These calculated values have been blurred a little, so none is exact.

Applied to Mo on an amorphous HfO2 substrate (remark: a learned potential made the glass), approximate r²SCAN gives the unrelaxed work of separation as 2.71 J m-2.
The unrelaxed work of separation for Pb3Ta on an amorphous SiO2 substrate (remark: a learned potential made the glass), according to approximate r²SCAN, is about 0.21 J m-2.
In the case of ML ZrSe2 on a W(111) electrode, the unrelaxed work of separation W_sep from approximate r2SCAN+rVV10 is about 2.1 J m-2.
Our approximate r²SCAN estimate of the unrelaxed work of separation for Sn3Ti on an amorphous ZrO2 substrate (remark: a learned potential made the glass) is 1.26 J m-2.
Q: What is the approximate r2SCAN+rVV10 unrelaxed work of separation W_sep for ML phosphorene on an In(101) electrode? A: about 0.5 J m-2.
Q: What is the approximate r²SCAN unrelaxed work of separation for Pt3Rh on an amorphous HfO2 substrate (remark: a learned potential made the glass)? A: 1.59 J m-2.
System: ML HfSe2 on a Mo(100) electrode; functional: approximate r2SCAN+rVV10; unrelaxed work of separation W_sep: 2.1 J m-2.
We report the approximate r²SCAN unrelaxed work of separation for Sc3Be on an amorphous SiO2 substrate (remark: a learned potential made the glass) as 4.12 J m-2.
The table lists the approximate r²SCAN unrelaxed work of separation for largely disordered IrPb on an amorphous Al2O3 substrate, with 7 interfacial O atoms per nm² (remark: a learned potential made the glass) as about 1.81 J m-2.
For a system consisting of monolayer GaTe on Ti(11-20) (remark: the sheet didn't stay whole), the approximate r2SCAN+rVV10 unrelaxed work of separation W_sep is about 4.05 J m-2.
The value we adopt for the approximate r²SCAN unrelaxed work of separation of largely disordered LuZn on amorphous Al2O3 (remark: a learned potential made the glass) is about 3.70 J m-2.
